Machine-learning estimates, not calculations

Compound; Theory; Remark; Interfacial work of separation [J/m^2]
cubic TaN(100)/Ni3N(11-21) stack; ML-predicted r2SCAN+rVV10; -; 3.39
Fm-3m Ir(111) on I4/mmm NbGa3(101); ML-predicted r2SCAN+rVV10; -; 4.52
Ga(010) on Ti5Si3(10−10) (Mn5Si3 structure); ML-predicted r2SCAN+rVV10; this method has passed no lab check, and failed one on pairs that react; 2.53
Li(110)/LaPt2(100) stack; ML-predicted r2SCAN+rVV10; -; 2.08
Mo(110) on WO2(111) (tugarinovite structure); ML-predicted r2SCAN+rVV10; this method has passed no lab check, and failed one on pairs that react; 2.61
Fm-3m Rh(111) on P4/nmm CaHI(001); ML-predicted r2SCAN+rVV10; this method failed a lab check: work of separation; 0.62
wurtzite CuI(0001)B/InP(111)A stack; ML-predicted r2SCAN+rVV10; -; 1.16
HfRu(100)/Mg2PN3(100) stack; ML-predicted r2SCAN+rVV10; this method failed a lab check: work of separation; 2.3
Tc(10-10)/YNi2(111) stack; ML-predicted r2SCAN+rVV10; -; 3.89
Pnnm PtGe2(110) on Fm-3m Cu(110); ML-predicted r2SCAN+rVV10; -; 2.5
monoclinic MoO2(010)/Co2FeAl(110) stack; ML-predicted r2SCAN+rVV10; -; 1.99
TaS3(10-1)/ScAlN2(010) [wurtzite (10-10)] stack; ML-predicted r2SCAN+rVV10; this method failed a lab check: work of separation; 1.32
CoAl(110)/BN(110) (zinc blende type) interface; ML-predicted r2SCAN+rVV10; this method failed its lab check; 2.08
PdAs2(100)/TiNiSn(110) stack; ML-predicted r2SCAN+rVV10; this method failed a lab check: work of separation; 2.58
TiB2(10-11)/RbSmSe2(0001) stack; ML-predicted r2SCAN+rVV10; this method failed a lab check: work of separation; 0.41
MgSb2O6(001)/Ba2SnO4(001) stack; ML-predicted r2SCAN+rVV10; -; 1
Ce(001)/TiSi2(010) (C54 type) interface; ML-predicted r2SCAN+rVV10; this method has passed no lab check, and failed one on pairs that react; 2.82
LaCd(100)/Si(100) stack; ML-predicted r2SCAN+rVV10; this method failed a lab check: work of separation; 3.97
Ge(110)/Pb3O4(100) stack; ML-predicted r2SCAN+rVV10; -; 1.79
Ti2GaC(0001)/SiC(110) (F-43m) stack; ML-predicted r2SCAN+rVV10; this method failed a lab check: work of separation; 4.5
Cmcm HfGe2(010) on P6/mmm HfB2(0001); ML-predicted r2SCAN+rVV10; -; 4.83
RhSi(100)/AuI(001) stack; ML-predicted r2SCAN+rVV10; this method failed a lab check: work of separation; 0.49
SbI3(0001)/SrTiN2(001) stack; ML-predicted r2SCAN+rVV10; -; 0.53
Ta(110)/monoclinic tungsten trioxide-structured WO3(−101) interface; ML-predicted r2SCAN+rVV10; this method failed a lab check: a work of adhesion's change between two substrates; 1.9
Ni3B(010)/LaBO3(100) stack; ML-predicted r2SCAN+rVV10; this method failed a lab check: work of separation; 1.73
Co(0001) on Si-ended V3Si(111) (A15 structure); ML-predicted r2SCAN+rVV10; this method has passed no lab check, and failed one on pairs that react; 4.29
Pnnm NiSb2(010) on R-3m NaLuS2(10-14); ML-predicted r2SCAN+rVV10; this method failed a lab check: work of separation; 0.43
V2AlC(0001)/Ni2Si(101) stack; ML-predicted r2SCAN+rVV10; -; 4.91
P63/mmc NbSe2(0001) on Pm-3m CoGa(111); ML-predicted r2SCAN+rVV10; -; 1.85
Y2C(0001)/Ag(111) stack; ML-predicted r2SCAN+rVV10; -; 2.5
Imma BaAg2(011) on P4/mbm Nb3B2(100); ML-predicted r2SCAN+rVV10; -; 2.03
SrMg(110)/CoSi2(110) stack; ML-predicted r2SCAN+rVV10; -; 2.37